Predictions of a model fitted to DFT for known or invented materials (not calculations):

ML-r2SCAN+rVV10 predicts that the PtGe₂(010)/Hf₂Ge(112) interface (remark: this method failed a lab check) has a work of separation (WoS) of 3.3 J m-2.

ML-r²SCAN predicts that Rb2CuVTe4 (space group Fddd) has an ion-clamped dielectric constant (r²SCAN) of 7.3.

ML-r2SCAN+rVV10 gives monoclinic C₄H₈B₈N₂ (space group C2/c, No. 15) (remark: without LO-TO splitting) a highest Γ-point phonon frequency of 3126 1/cm.

ML-HSE06 gives a sulfur-for-antimony substitution in cubic DyPtSb (space group F-43m, No. 216) (remark: further charges may be stable; 4f levels left out) a (-/0) charge transition level above the VBM of 0.7 eV.

ML-r2SCAN+rVV10 predicts that the (210) tetragonal NaCd₂InTe₄ surface (space group I-4, No. 82) has a surface energy σ of 0.4 J m-2.

ML-r²SCAN gives MnZr on amorphous HfO2 (remark: a learned potential made the glass) an ideal work of separation with unrelaxed surfaces of 3.4 J m-2.

ML-r²SCAN predicts that monoclinic TlBiO₂F₂ (space group P2₁/m, No. 11) has a B0 of 87 GPa.

ML-r²SCAN gives amorphous SiO₂/HfO₂ with a dipole layer of Ga oxide (remark: a learned potential made the glass; this method failed a lab check; the HfO2 is largely crystalline) a change in threshold voltage of 0.13 V.

ML-r2SCAN+rVV10 predicts that triclinic BiAuSe₂ (space group P1, No. 1) has a hole eff. mass of 0.7 m_e.

ML-HSE06 with spin–orbit coupling gives In0.0625Al0.9375As0.3125Sb0.6875/Al0.375Ga0.625As0.4375Sb0.5625 on GaSb(001) (remark: this method failed a lab check) a ΔEv (In₀.₀₆₂₅Al₀.₉₃₇₅As₀.₃₁₂₅Sb₀.₆₈₇₅ relative to Al₀.₃₇₅Ga₀.₆₂₅As₀.₄₃₇₅Sb₀.₅₆₂₅) of -0.3 eV.

ML-r²SCAN gives tetragonal Ta₂NSn (space group P4/nmm, No. 129) a B0 of 101 GPa.

ML-HSE06 predicts that Sb on Ge's site in TiPtGe (space group F-43m) (remark: further charges may be stable) has a (0/+) charge transition level above the VBM of 1.5 eV.

ML-r²SCAN predicts that the (001) tetragonal Zr₄InAs surface (space group P4/mcc, No. 124) has a WF of 4.1 eV.

ML-r²SCAN gives hexagonal ScNb₃S₆ (space group P6₃/mcm, No. 193) a G of 66 GPa.

ML-r2SCAN+rVV10 with HSE06 band edges predicts that a BaHfN₂(001)/hexagonal MoTe₂(0001) heterostructure has a ΔEv (BaHfN₂ relative to MoTe₂) of 0.6 eV.

ML-r2SCAN+rVV10 gives trigonal CuIn₃Sb₂S₂ (space group P31m, No. 157) a G of 18 GPa.

ML-HSE06 gives monoclinic Sr₃ScSi₃IrO₁₂ (space group Pm, No. 6) an ion-clamped dielectric constant of 3.2.

ML-r²SCAN predicts that hexagonal Zr₆CrSn₂ (space group P-62m, No. 189) has a G of 47 GPa.

ML-r²SCAN predicts that rhombohedral FePd₂C₈ (space group R-3m, No. 166) has a plasma energy of 3.3 eV.

ML-r2SCAN+rVV10 with HSE06 band edges predicts that a HfS₃(001)/rhombohedral InSe(0001) heterostructure has a ΔEv (HfS₃ relative to InSe) of -1.0 eV.

ML-r²SCAN gives trigonal K₂SnS₆O₂₁ (space group P-3, No. 147) a static k value of 5.5.

ML-r²SCAN gives orthorhombic Fe₄Ni₃BiPd₂ (space group Pmmm, No. 47) a B0 of 150 GPa.

ML-r2SCAN with HSE06 band edges gives a fluorine-for-oxygen substitution in monoclinic BaSr₂SnGeO₆ (space group C2/m, No. 12) (in the growth that favours it most) (remark: further charges may be stable) a formation energy ΔEf with the Fermi level at the center of the bandgap of 1.0 eV.

ML-r2SCAN+rVV10 predicts that monolayer TiS3 on TaN(100) has a work of separation without relaxation of 3.8 J m-2.

ML-r²SCAN gives ZrFe4BiO4 (space group R3m) a B0 of 123 GPa.

ML-DD-RSH-CAM gives F on O's site in La2O2(SO4) (space group C2/c) (remark: further charges may be stable) a (0/+) charge transition level above the VBM of 7.2 eV.

ML-r²SCAN gives melt-quenched amorphous Si₂₀.₃Ti₁₃O₆₆.₇ (remark: a learned potential made the glass) a per-atom formation energy of -2.9 eV per atom.

ML-GGA-PBEsol predicts that the (01-12) trigonal ScZrCdB₃ surface (space group P-3m1, No. 164) has a surface energy σ of 2.0 J m-2.

ML-r2SCAN+rVV10 gives single-layer ZrS₃ on a VSe₂ electrode a work of separation without relaxation of 0.3 J m-2.

ML-r2SCAN and r2SCAN+rVV10 gives hexagonal Rb₆HgS₄ (space group P6₃mc, No. 186) an ion-clamped dielectric constant of 3.6.

ML-r²SCAN predicts that orthorhombic Al₂Cr₆In₁₈Mo₃O₄₈ (space group Pmmm, No. 47) has an ion-clamped dielectric constant of 5.1.

ML-r2SCAN+rVV10 predicts that NaIn3F6 (space group Fm-3m) has a predicted energy band gap of 3.1 eV.